Estimated by a model fitted to DFT

## C54 TiSi2 (Fddd, #70), sulfur–vacancy pair moving on the titanium sublattice
ML-predicted r2SCAN results
migration barrier: 3.74 eV

## θ-Al2O3 (C2/m, #12), molybdenum interstitial migration, charge state +6
estimated HSE06 results
migration barrier: 2.5 eV